formula  space group  method  largest atom-resolved magnetic moment [Bohr magnetons]
In3Ni3Sb2S6  C2/m  ML-r2SCAN  0.81